formula  theory  remark  mass density (ρ) [g/cm³]
GeAsSe glass (atomic ratio Ge:As:Se = 19:76:5)  ML-r2SCAN+rVV10  a learned potential made the glass  4.9
Al–Hf–O–N glass (36.7 at.% Al, 4.1 at.% Hf, 51.6 at.% O and 7.7 at.% N)  ML-r2SCAN+rVV10  a learned potential made the glass  4.0
Bi–Zr–Ca–O glass (18.8 at.% Bi, 12.5 at.% Zr, 7.8 at.% Ca and 60.9 at.% O)  ML-r2SCAN+rVV10  a learned potential made the glass  6.6
SnSiTe glass (atomic ratio Sn:Si:Te = 6:51:43)  ML-r2SCAN+rVV10  a learned potential made the glass  4.2
non-crystalline WMoCoB (atomic ratio W:Mo:Co:B = 33:20:13:34)  ML-r2SCAN  a learned potential made the glass  12.9
amorphous Sb18Se73S9  ML-r2SCAN+rVV10  a learned potential made the glass  4.5
SiAsSe glass (atomic ratio Si:As:Se = 29:29:42)  ML-r2SCAN+rVV10  a learned potential made the glass  3.6
amorphous Al90Y10 oxide  ML-r2SCAN+rVV10  a learned potential made the glass  3.4
non-crystalline HfTaGe (atomic ratio Hf:Ta:Ge = 75:11:14)  ML-r2SCAN  a learned potential made the glass  13.5
InSiS glass (atomic ratio In:Si:S = 61:11:28)  ML-r2SCAN+rVV10  a learned potential made the glass  5.3
Hf–Sr–Al–O glass (21.4 at.% Hf, 16 at.% Sr, 1.6 at.% Al and 61.1 at.% O)  ML-r2SCAN+rVV10  a learned potential made the glass  7.0
Hf–Y–O glass (20.8 at.% Hf, 15.1 at.% Y and 64.2 at.% O)  ML-r2SCAN+rVV10  a learned potential made the glass  7.7
amorphous Si67B27Al6 oxynitride with 17% N  ML-r2SCAN+rVV10  a learned potential made the glass  2.2
Mg–La–O glass (25.7 at.% Mg, 19.4 at.% La and 54.9 at.% O)  ML-r2SCAN+rVV10  a learned potential made the glass  4.9
Si–B–O–N glass (39.5 at.% Si, 3 at.% B, 5.8 at.% O and 51.8 at.% N)  ML-r2SCAN+rVV10  a learned potential made the glass  3.0
SiAsSe glass (atomic ratio Si:As:Se = 31:30:39)  ML-r2SCAN+rVV10  a learned potential made the glass  3.6
Zn–Ga–Si–O glass (21 at.% Zn, 20.1 at.% Ga, 2.6 at.% Si and 56.3 at.% O)  ML-r2SCAN+rVV10  a learned potential made the glass  5.1
Sn–Ta–Si–In–O glass (11.1 at.% Sn, 10.1 at.% Ta, 5.9 at.% Si, 5.5 at.% In and 67.4 at.% O)  ML-r2SCAN+rVV10  a learned potential made the glass  6.3
amorphous Si96Ti4 oxynitride with 12% N  ML-r2SCAN+rVV10  a learned potential made the glass  2.4
non-crystalline FeYMo (atomic ratio Fe:Y:Mo = 51:41:8)  ML-r2SCAN  a learned potential made the glass  5.8
Zr–Al–Sr–La–O–N glass (28.2 at.% Zr, 5.6 at.% Al, 3.6 at.% Sr, 2.4 at.% La, 36.7 at.% O and 23.5 at.% N)  ML-r2SCAN+rVV10  a learned potential made the glass  5.2
Si–Ba–La–O glass (31.16 at.% Si, 2.4 at.% Ba, 0.68 at.% La and 65.75 at.% O)  ML-r2SCAN+rVV10  a learned potential made the glass  2.6
non-crystalline MgFeZr (atomic ratio Mg:Fe:Zr = 64:20:16)  ML-r2SCAN  a learned potential made the glass  3.3
ZrAsSbTe glass (atomic ratio Zr:As:Sb:Te = 19:18:19:44)  ML-r2SCAN+rVV10  a learned potential made the glass  5.7
amorphous Te80Cu20 oxynitride with 38% N  ML-r2SCAN+rVV10  a learned potential made the glass  5.2
MgGeS glass (atomic ratio Mg:Ge:S = 9:45:46)  ML-r2SCAN+rVV10  a learned potential made the glass  3.6
non-crystalline WYSi (atomic ratio W:Y:Si = 65:28:7)  ML-r2SCAN  a learned potential made the glass  12.1
Al–Ge–O glass (28.1 at.% Al, 9.9 at.% Ge and 62 at.% O)  ML-r2SCAN+rVV10  a learned potential made the glass  3.7
Ti–Al–Zr–O glass (18.3 at.% Ti, 10.9 at.% Al, 6 at.% Zr and 64.9 at.% O)  ML-r2SCAN+rVV10  a learned potential made the glass  4.0
InTe glass (atomic ratio In:Te = 8:92)  ML-r2SCAN+rVV10  a learned potential made the glass  5.8
amorphous Ti83B12P5  ML-r2SCAN  a learned potential made the glass  4.5
AlSe glass (atomic ratio Al:Se = 49:51)  ML-r2SCAN+rVV10  a learned potential made the glass  3.7